Estimates, from a fitted model

Columns: ML-estimated total thermal conductivity [W m⁻¹ K⁻¹]; ML-estimated Debye temperature Θ_D [kelvins]
Sr4ErB3O10 1.6 409
Sr4Sn3MoO12 (C2/m) 3.0 476
Li3Cr4O8 6.6 640
YCuSb 4.6 312
Tl2PS2 0.60 128
MgSnAs2 5.6 265
BaSiAg2Se4 0.47 178
RbHgSb 1.2 142